Predictions of a model fitted to DFT for real and hypothetical materials.

Sr9La3Fe2Cu6Ni4 [C2/m]
functional: ML-r²SCAN
modulus of rigidity: 14.2 GPa

amorphous GaGeTeSe (atomic ratio Ga:Ge:Te:Se = 8:14:68:10)
functional: ML-r2SCAN+D3
remark: a learned potential made the glass
estimated bandgap without tail states: 0.99 eV

CrPSeNO3 [P-1, #2]
functional: ML-r²SCAN
electronic part of the relative permittivity at the r²SCAN level: 4.27

RbCsGeBr4 [I4mm, #107]
functional: ML-HSE
estimated band-gap energy: 1.50 eV

AgScSe2 [R-3m], temperature: 300
functional: ML-r²SCAN
isotropic average of the lattice thermal conductivity tensor at 300 K without isotopic disorder (phonon Boltzmann equation, r2SCAN meta-GGA): 1.27 W/(m K)

amorphous GeSbTeSe (atomic ratio Ge:Sb:Te:Se = 51:8:35:6)
functional: an ML model of a learned potential
mass per unit volume: 5.30 g cm⁻³

V2AcNa3O8 [P-3m1, #164]
functional: ML-r²SCAN
hole mass: 4.3 m_0

YS/c-BN(001) metal-semiconductor junction
functional: ML-r²SCAN
interface energy: 3.20 J m⁻²